Estimated by a model fitted to DFT

{"formula": "monoclinic InGaZnO₄ (IGZO)", "sg": "P2/m", "case": "pair made of a La substitutional on Zn and a B substitutional on Ga, ordered alloy structure", "xc": "ML-hybrid DFT (HSE06)", "complex binding energy for Fermi level at the valence band maximum (positive means attraction) [eV]": 0.18}
{"formula": "monoclinic HfO2", "sg": "P21/c", "case": "B on Hf's site next to Hf on O's site", "xc": "ML-estimated hybrid DFT (HSE06)", "complex binding energy for neutral defects (positive means attraction) [eV]": 6.25}
{"formula": "θ-alumina", "case": "pair made of a Mn interstitial defect and a H interstitial defect", "xc": "ML-predicted hybrid DFT (HSE06)", "remark": "shallow levels aren't counted", "charge-state transition level (-/0) referenced to the VBM [eV]": 5.46}
{"formula": "4H-SiC", "sg": "P63mc", "case": "Sn on C's site next to Ti on Si's site", "xc": "surrogate hybrid DFT (HSE06)", "complex binding energy for (Sn_C–Ti_Si)²⁺ from Sn_C²⁺ + Ti_Si⁰ (positive means attraction) [eV]": 0.91}
{"formula": "cubic ZnS (zinc sulfide)", "sg": "F-43m", "case": "diffusion of the Re_Zn-Vac_Zn complex, zinc-blende, q=-1", "xc": "surrogate hybrid DFT (HSE06)", "migration barrier [eV]": 1.83}
{"formula": "hexagonal WSe₂ (tungsten diselenide)", "sg": "P6₃/mmc", "case": "Sᵢ migration, bulk 2H, q=0", "xc": "ML-predicted DFT (r2SCAN)", "migration barrier [eV]": 1.06}
{"formula": "orthorhombic Si₂N₂O (disilicon dinitride oxide)", "sg": "Cmc2₁", "case": "Cuᵢ migration, orthorhombic, q=+2", "xc": "estimated DFT (r2SCAN)", "migration barrier [eV]": 0.43}
{"formula": "ZB indium phosphide", "case": "pair made of a Cr interstitial defect and a Sn substitutional on In", "xc": "surrogate hybrid DFT (HSE06)", "remark": "shallow levels aren't counted", "charge-state transition level (+/2+) referenced to the VBM [eV]": 0.65}
{"formula": "2H-tungsten disulfide", "case": "pair made of a Cu interstitial defect and an Al substitutional on W", "xc": "ML-predicted hybrid DFT (HSE06)", "remark": "shallow levels aren't counted", "charge-state transition level (-/0) referenced to the VBM [eV]": 0.05}
{"formula": "ZrSiO4", "sg": "I41/amd", "case": "Hf on Zr's site next to S on O's site", "xc": "estimated hybrid DFT (HSE06)", "remark": "shallow levels aren't counted", "charge-state transition level (2+/4+) referenced to the VBM [eV]": 0.86}
{"formula": "c-boron nitride", "case": "pair made of a H interstitial defect and a Lu substitutional on B", "xc": "ML-estimated hybrid DFT (HSE06)", "complex binding energy for Fermi level in the middle of the gap (positive means attraction) [eV]": 1.5}
{"formula": "zinc-blende aluminum arsenide", "sg": "F-43m", "case": "pair made of a H interstitial defect and a S substitutional on As", "xc": "ML-hybrid DFT (HSE06)", "complex binding energy for neutral defects (positive means attraction) [eV]": 2.47}
{"formula": "cubic C (carbon)", "sg": "Fd-3m", "case": "pair made of Sn on a lattice site and Se on a lattice site", "xc": "ML-hybrid DFT (HSE06)", "remark": "shallow levels aren't counted", "charge-state transition level (-/0) referenced to the VBM [eV]": 5.27}
{"formula": "A-type lanthanum oxide", "case": "pair made of interstitial La and a Ta substitutional on La", "xc": "ML-predicted hybrid DFT (HSE06)", "complex binding energy for (Ta_La–Laᵢ)²⁺ from Ta_La⁺ + Laᵢ⁺ (positive means attraction) [eV]": 1.08}
{"formula": "zinc-blende gallium antimonide", "case": "pair made of a Ti substitutional on Ga and a Be substitutional on Ga", "xc": "estimated hybrid DFT (HSE06)", "complex binding energy for (Be_Ga–Ti_Ga)⁰ from Be_Ga⁻ + Ti_Ga⁺ (positive means attraction) [eV]": 0.21}
{"formula": "cubic Cu₂O (cuprous oxide)", "sg": "Pn-3m", "case": "Pᵢ migration, cuprite, q=-1", "xc": "surrogate hybrid DFT (HSE06)", "migration barrier [eV]": 1.01}
{"formula": "wurtzite GaN", "sg": "P63mc", "case": "Mg on Ga's site next to a vacancy of Ga", "xc": "estimated hybrid DFT (HSE06)", "remark": "shallow levels aren't counted", "charge-state transition level (4-/3-) referenced to the VBM [eV]": 2.92}
{"formula": "β-silicon nitride", "case": "pair made of a Li interstitial defect and an In substitutional on Si", "xc": "surrogate hybrid DFT (HSE06)", "remark": "shallow levels aren't counted", "charge-state transition level (2-/0) under the CBM [eV]": 0.72}
{"formula": "hafnon (hafnium silicate)", "case": "pair made of a N substitutional on O and a C substitutional on Si", "xc": "ML-hybrid DFT (HSE06)", "complex binding energy for (C_Si–N_O)⁺ from C_Si⁰ + N_O⁺ (positive means attraction) [eV]": 1.87}
{"formula": "tetragonal SrTiO3", "sg": "I4/mcm", "case": "Al on Ti's site next to Cd on Ti's site", "xc": "estimated hybrid DFT (HSE06)", "complex binding energy for neutral defects (positive means attraction) [eV]": 0.53}
{"formula": "cubic ZnTe (zinc telluride)", "sg": "F-43m", "case": "diffusion of the C_Te-Vac_Te complex, zinc-blende, q=+2", "xc": "surrogate DFT (r2SCAN)", "migration barrier [eV]": 1.64}
{"formula": "cubic BAs (boron arsenide)", "sg": "F-43m", "case": "Geᵢ migration, zinc-blende, q=+4", "xc": "estimated DFT (r2SCAN)", "migration barrier [eV]": 2.74}
{"formula": "tetragonal ordered In₀.₅Ga₀.₅As", "sg": "P-4m2", "case": "Srᵢ migration, ordered zinc-blende, q=+2", "xc": "surrogate DFT (r2SCAN)", "migration barrier [eV]": 1.22}
{"formula": "diamond cubic silicon", "case": "pair made of interstitial Si and a Mn interstitial defect", "xc": "surrogate hybrid DFT (HSE06)", "complex binding energy for (Mnᵢ–Siᵢ)⁻ from Mnᵢ⁰ + Siᵢ⁻ (positive means attraction) [eV]": 2.33}
{"formula": "rutile germanium dioxide", "sg": "P4₂/mnm", "case": "pair made of a N substitutional on O and a Mg substitutional on Ge", "xc": "estimated hybrid DFT (HSE06)", "remark": "shallow levels aren't counted", "charge-state transition level (2+/3+) referenced to the VBM [eV]": 0.95}
{"formula": "cubic ZnSe (zinc selenide)", "sg": "F-43m", "case": "diffusion of the P_Se-Vac_Se complex, zinc-blende, q=+1", "xc": "ML-predicted DFT (r2SCAN)", "migration barrier [eV]": 1.64}
{"formula": "low quartz (silica)", "case": "pair made of a Cu interstitial defect and a Si vacancy defect", "xc": "ML-estimated hybrid DFT (HSE06)", "complex binding energy for (Vac_Si–Cuᵢ)⁰ from Vac_Si⁻ + Cuᵢ⁺ (positive means attraction) [eV]": 4.48}
{"formula": "monoclinic gallium oxide", "case": "pair made of a Li interstitial defect and a Cu interstitial defect", "xc": "ML-predicted hybrid DFT (HSE06)", "complex binding energy for (Cuᵢ–Liᵢ)³⁺ from Cuᵢ²⁺ + Liᵢ⁺ (positive means attraction) [eV]": -0.56}
{"formula": "wurtzite beryllium oxide", "sg": "P6₃mc", "case": "pair made of a C interstitial defect and a Be vacancy defect", "xc": "ML-hybrid DFT (HSE06)", "remark": "shallow levels aren't counted", "charge-state transition level (2-/-) under the CBM [eV]": 3.24}
{"formula": "rutile tin dioxide", "case": "pair made of a S substitutional on O and a P substitutional on Sn", "xc": "estimated hybrid DFT (HSE06)", "complex binding energy for (P_Sn–S_O)³⁺ from P_Sn⁺ + S_O²⁺ (positive means attraction) [eV]": 0.32}
{"formula": "monoclinic zirconia", "sg": "P2₁/c", "case": "pair made of a C substitutional on O and an Ag substitutional on Zr", "xc": "ML-predicted hybrid DFT (HSE06)", "remark": "shallow levels aren't counted", "charge-state transition level (3-/2-) under the CBM [eV]": 1.37}
{"formula": "2H-MoS2", "sg": "P63/mmc", "case": "Al on Mo's site next to B on Mo's site", "xc": "estimated hybrid DFT (HSE06)", "complex binding energy for Fermi level in the middle of the gap (positive means attraction) [eV]": 0.17}